Within ML-r2SCAN+U+rVV10, a CaO5PV(100) slab in C2/c is found to have an E_surf of 0.9 J m⁻².